A fitted model's guesses for possibly hypothetical materials

[ML-r2SCAN+rVV10 and r2SCAN] In5Sb3Te3 [Pmm2, orthorhombic]: maximum shear piezoelectric charge constant = 7.7 pC/N